{"compound": "Sb(0001)/single-layer α-In2Se3 (tetrahedral In down) contact", "method": "ML-r2SCAN+rVV10 with HSE06 band edges", "remark": "this method failed a lab check", "barrier height Φ_Bn [eV]": 0.4}